## Ge-Si-O glass (cation ratio Ge:Si = 83:17)
ML-r2SCAN results
remark: a learned potential made the glass
static dielectric constant: 5.24

## amorphous Zr83Al11Si6 oxide
ML-r2SCAN results
remark: a learned potential made the glass
static dielectric constant: 20.9

## Ge–Te–Se glass (21 at.% Ge, 17 at.% Te and 62 at.% Se)
ML-r2SCAN results
remark: a learned potential made the glass
static dielectric constant: 10.6

## Zn-Sr-O glass (cation ratio Zn:Sr = 83:17)
ML-r2SCAN results
remark: a learned potential made the glass
static dielectric constant: 12.3

## amorphous La40Ti29Sr17Hf14 oxide
ML-r2SCAN results
remark: a learned potential made the glass
static dielectric constant: 21.0

## amorphous La58B24Hf13Al5 oxide
ML-r2SCAN results
remark: a learned potential made the glass
static dielectric constant: 19.5

## lanthanum scandium oxide glass (La0.62Sc0.38O1.5)
ML-r2SCAN results
remark: a learned potential made the glass
static dielectric constant: 24.5

## NbGaTiOx glass (Nb:Ga:Ti = 75:16:9)
ML-r2SCAN results
remark: a learned potential made the glass
static dielectric constant: 20.9

## amorphous Mg45Sc24Sn22In9 oxide
ML-r2SCAN results
remark: a learned potential made the glass
static dielectric constant: 14.4

## TaSiInOx glass (Ta:Si:In = 57:25:18)
ML-r2SCAN results
remark: a learned potential made the glass
static dielectric constant: 12.8

## La–Sb–Se–S glass (5 at.% La, 16 at.% Sb, 72 at.% Se and 7 at.% S)
ML-r2SCAN results
remark: a learned potential made the glass
static dielectric constant: 16.4

## amorphous Zn42Zr31Sn27 oxide
ML-r2SCAN results
remark: a learned potential made the glass
static dielectric constant: 17.3

## Zn–Ge–Te–O glass (11 at.% Zn, 23 at.% Ge, 56 at.% Te and 10 at.% O)
ML-r2SCAN results
remark: a learned potential made the glass
static dielectric constant: 22.8

## NbTaLaOx glass (Nb:Ta:La = 52:39:9)
ML-r2SCAN results
remark: a learned potential made the glass
static dielectric constant: 21.4

## AlSnTaZrOx glass (Al:Sn:Ta:Zr = 31:30:23:16)
ML-r2SCAN results
remark: a learned potential made the glass
static dielectric constant: 14.8

## SnAlZnOx glass (Sn:Al:Zn = 75:21:4)
ML-r2SCAN results
remark: a learned potential made the glass
static dielectric constant: 13.7